Surrogate-model predictions

rhombohedral LAO (#167), Ni on the La site next to Ta on the La site (Ni_La–Ta_La) by ML-HSE06 (remark: shallow levels aren't counted) -> (−2/−3) level relative to the valence band maximum 4.89 eV
4H-SiC (P63mc), Se on Si's site next to Si on C's site by ML-predicted HSE06 (remark: shallow levels aren't counted) -> (+1/0) level relative to the valence band maximum 2.08 eV
diamond cubic silicon (#227), Au at a substitutional site next to N at an interstitial site (Au_Si–N_i) by estimated HSE06 (remark: shallow levels aren't counted) -> (+1/0) level relative to the valence band maximum 0.13 eV
α-quartz germania, Ti on the Ge site next to Zr on the Ge site (Ti_Ge–Zr_Ge) by ML-estimated HSE06 (remark: shallow levels aren't counted) -> (+1/0) level relative to the valence band maximum 0.6 eV